Estimated by a model fitted to DFT

{"formula": "HfO2", "case": "diffusing Cr interstitials [+2], polar orthorhombic", "xc": "ML-HSE06", "migration enthalpy [eV]": 2.82}
{"formula": "4H-SiC", "case": "Al_C-Sc_Si pair", "xc": "ML-estimated HSE06", "complex binding energy for total charge +4 [eV]": 1.9}